Properties predicted by machine learning (not first-principles results).

## Pa8CCu3Zn3 (R-3m, rhombohedral)
ML-r2SCAN+rVV10 results
C13: 69 GPa

## CaRu4B4 (I41/acd, tetragonal)
ML-r²SCAN results
C13: 169 GPa

## Ca3Ir2Au9 (Immm, orthorhombic)
ML-r²SCAN results
C13: 84 GPa

## Fe3Ni2Cu (Cmmm)
ML-r²SCAN results
C13: 151 GPa

## Zr6MnSb2 (P-62m, hexagonal)
ML-r²SCAN results
C13: 76 GPa

## Ba2CuGa3Al4 (P-4m2, tetragonal)
ML-r²SCAN results
C13: 39 GPa

## WTeO5 (Pbcm, orthorhombic)
ML-r2SCAN+rVV10 results
C13: 29 GPa

## Sc4AgIn2Si (R-3m, rhombohedral)
ML-r²SCAN results
C13: 40 GPa

## La3UO6Br3 (P63/m, hexagonal)
ML-r²SCAN results
C13: 43 GPa

## Ti4CuLa (P4/mmm, tetragonal)
ML-r²SCAN results
C13: 74 GPa

## Ca2RhCuAs2O2 (P-4m2, tetragonal)
ML-r²SCAN results
C13: 57 GPa

## Y2ZnIn3 (P63/mmc, hexagonal)
ML-r²SCAN results
C13: 39 GPa

## MoZrOsO6 (P42nm, tetragonal)
ML-r2SCAN+U results
C13: 170 GPa

## MnRh5 (Cm)
ML-r²SCAN results
C13: 149 GPa

## BiMnO4(SO4) (P1, triclinic)
ML-r²SCAN results
C13: 23 GPa

## Sc2Te9As6P (P-1, triclinic)
ML-r²SCAN results
C13: 14 GPa